ML-r2SCAN+rVV10 with HSE06 band edges predicts that ζ-Fe2N-type W2C (010) on orthorhombic CaSc2O4 (001) (remark: this method failed a lab check) has an electron barrier of 1.4 eV. ML-r2SCAN+rVV10 with HSE06 band edges predicts that P63/mmc Ta2GaC(0001) on I-42m Cu2WS4(001) (remark: this method failed a lab check) has an electron barrier of 0.8 eV.